Calculated results with some random noise added

Task: estimate the approximate HSE06 hybrid DFT result for a vacancy–strontium defect pair (V_O–Sr_Hf) in hafnium oxide (space group Pca21) (remark: the host may rearrange around Sr_Hf–v_O(+2); the host may rearrange around Sr_Hf(+2)).
Answer: binding energy of the complex (Fermi level at the host's own trapped hole's level, positive if bound) 0.21 eV